These calculated values have been blurred a little, so none is exact

approximate HSE06 predicts that Al on Si's site next to Mg on Si's site in β-Si3N4 (space group P63/m) has an energy of the 0/-1 transition above the valence band top of 0.2 eV.